Approximate values from a learned model.

Bi2CrSbS6 (space group P21/m), at 300 K
functional: ML-DFT (r2SCAN)
isotopically pure lattice thermal conductivity: 1.69 W m-1 K-1

orthorhombic BaTe2O6 (space group Cmcm, orthorhombic)
functional: ML-DFT (r2SCAN)
formation energy from the elements: -1.68 eV atom⁻¹

Ti0.42Zr0.36Ta0.16Lu0.06O2.05 glass
functional: ML-r2SCAN+rVV10
remark: a learned potential made the glass
modulus of elasticity in tension: 122 GPa

monoclinic ZnSnLa2O6 (space group P2_1/c, monoclinic)
functional: ML-DFT (r2SCAN)
shear elastic modulus: 62 GPa

As31S69 glass
functional: ML-r2SCAN+D3
remark: a learned potential made the glass
formation energy per atom (ΔE_f): -0.02 eV atom⁻¹

monoclinic CaK4O3 (space group Cc, monoclinic)
functional: ML-DFT (r2SCAN)
effective hole mass: 13.2 m0

MgNbO3F (space group R-3)
functional: ML-DFT (r2SCAN)
electron effective mass: 6.5 m0

tetragonal ordered Mg0.2Zn0.8Se (space group I-4m2, tetragonal), selenium antisite on the magnesium site (Se_Mg)
functional: ML-r2SCAN with HSE06 band edges
remark: further charges may be stable
acceptor ionization energy (0/1-): 2.01 eV

CaZnAsF (space group P4/nmm)
functional: ML-hybrid DFT (HSE06)
high-frequency dielectric constant ε_∞: 6.98

monoclinic Co8Al6Si9 (space group P2_1/c, monoclinic), neutral vacant cobalt site (Va_Co), under cobalt-rich conditions
functional: ML-DFT (r2SCAN)
energy of formation: 1.28 eV

rhombohedral InCo3SiS2 (space group R-3m, rhombohedral), bromine replacing sulfur (Br_S)
functional: ML-r2SCAN with HSE06 band edges
remark: further charges may be stable
ε(1+/0) − E_v: 0.66 eV

MgInAlSe4 (space group I-4), neutral Al vacancy, Al-rich
functional: ML-r2SCAN+rVV10
energy of formation: 5.11 eV

monoclinic Ac3TbO6 (space group C2/c, monoclinic)
functional: ML-r2SCAN, quasi-harmonic to first order
direction-averaged linear expansion coefficient α_L(300 K) computed with the r2SCAN functional: 7.8 ppm/°C

monoclinic CoLa2GeO6 (space group P2_1/c, monoclinic)
functional: ML-r2SCAN+U
electron effective mass: 9.1 m0

rhombohedral FeSr4O6 (space group R-3c, rhombohedral)
functional: ML-DFT (r2SCAN)
predicted E_gap: 0.17 eV

monoclinic GeSnO3 (space group P2_1/m, monoclinic), vacant germanium site (Va_Ge)
functional: ML-r2SCAN+rVV10 with HSE06 band edges
remark: further charges may be stable
ε(1+/0) − E_v: 0.36 eV